Q: What does ML-HSE06+SOC give for the junction between AlAsP (P content 31.25%) and AlP (substrate: AlP(001)) (remark: this method failed a lab check)?
A: The conduction band offset Ec(AlP) − Ec(AlAs0.6875P0.3125) is -0.07 eV.

Q: What does ML-HSE06+SOC give for the junction between ZnSe and InAlAs (In content 68.75%) (substrate: In0.75Ga0.25P(110)) (remark: this method failed a lab check)?
A: The conduction band offset Ec(In0.6875Al0.3125As) − Ec(ZnSe) is -0.09 eV.

Task: estimate the ML-HSE06+SOC result for the junction between In0.875Al0.125As0.9375P0.0625 and CdS (substrate: ZnSe(001)) (remark: this method failed a lab check).
Answer: conduction band offset Ec(CdS) − Ec(In0.875Al0.125As0.9375P0.0625) -0.15 eV

Task: estimate the ML-HSE06+SOC result for the junction between InGaSb (In content 50%) and AlGaSb (Al content 62.5%) (substrate: ZnTe(001)) (remark: this method failed a lab check).
Answer: conduction band offset Ec(Al0.625Ga0.375Sb) − Ec(In0.5Ga0.5Sb) 0.53 eV

Task: estimate the ML-HSE06+SOC result for the junction between GaN and Mg0.25Cd0.125Zn0.625O (substrate: GaN(0001)) (remark: this method failed a lab check).
Answer: conduction band offset Ec(Mg0.25Cd0.125Zn0.625O) − Ec(GaN) -0.38 eV

Q: What does ML-HSE06+SOC give for Ge0.96875Sn0.03125/CdSe0.75Te0.25 on AlAs0.5625P0.4375(001) (remark: this method failed a lab check)?
A: The conduction band offset Ec(CdSe0.75Te0.25) − Ec(Ge0.96875Sn0.03125) is -0.52 eV.

Task: estimate the ML-HSE06+SOC result for the junction between AlP and Al0.3125Ga0.6875As0.875P0.125 (substrate: Al0.9375Ga0.0625P(001)) (remark: this method failed a lab check).
Answer: conduction band offset Ec(Al0.3125Ga0.6875As0.875P0.125) − Ec(AlP) 0.50 eV

Q: What does ML-HSE06+SOC give for Mg0.125Cd0.1875Zn0.6875O/Al0.0625Ga0.9375N on ZnO(0001) (remark: this method failed a lab check)?
A: The conduction band offset Ec(Al0.0625Ga0.9375N) − Ec(Mg0.125Cd0.1875Zn0.6875O) is 0.64 eV.

Q: What does ML-HSE06+SOC give for Si0.875Ge0.03125Sn0.09375/Ge on GaAs(110) (remark: this method failed a lab check)?
A: The conduction band offset Ec(Ge) − Ec(Si0.875Ge0.03125Sn0.09375) is 0.32 eV.

Task: estimate the ML-HSE06+SOC result for the junction between AlGaAs (Al content 87.5%) and Si0.625Ge0.25Sn0.125 (substrate: GaAs(001)) (remark: this method failed a lab check).
Answer: conduction band offset Ec(Si0.625Ge0.25Sn0.125) − Ec(Al0.875Ga0.125As) -0.24 eV

Task: estimate the ML-HSE06+SOC result for the junction between AlP and AlGaAs (Al content 18.75%) (substrate: GaP(001)) (remark: this method failed a lab check).
Answer: conduction band offset Ec(Al0.1875Ga0.8125As) − Ec(AlP) 0.56 eV

Task: estimate the ML-HSE06+SOC result for the junction between In0.25Al0.3125Ga0.4375N and GaN (substrate: GaN(0001)) (remark: this method failed a lab check).
Answer: conduction band offset Ec(GaN) − Ec(In0.25Al0.3125Ga0.4375N) 0.31 eV